Note: every value here is a machine-learned estimate of the named method's result; none was calculated or measured. Some random noise has been added.

If you need the binding energy of the added interstitial for interstitial B added to a vacancy whose nearest neighbours include two Bi in germanium (remark: all defects neutral), ML-HSE06 gives 3.3 eV.
We consider the Hf-on-Ge substitution adjacent to Au at a site normally held by Si in SiGe, ordered as zinc blende (the real alloy is random), for which the ML-HSE06 pair stabilization energy (energy saved by combining two neutral defects into a neutral complex) is about 1.0 eV.
When the Ga_Ge substitutional defect directly beside a single Ta interstitial in germanium is treated with ML-HSE06, the neutral-pair binding energy (positive when the pair is more stable than its separate neutral parts) is about 1.43 eV.
Property: pair binding energy (neutral charge states, negative if unbound); system: a complex of Ti at an interstitial site and one Ba atom in place of a host Ge atom at nearest-neighbour separation in germanium; ML-HSE06 value: 2.3 eV.
This section concerns a cluster of four Zn substituted next to a vacancy in Si (Fd-3m) after capturing one Ti atom in an interstitial position, whose neutral-interstitial binding energy in ML-HSE06 is 1.52 eV.
For the complex formed when Mn at an interstitial site joins a cluster of four Te substituted next to a vacancy in silicon, the ML-HSE06 interstitial detachment energy (cost of moving the added interstitial far from the cluster, all species neutral) is 0.30 eV.
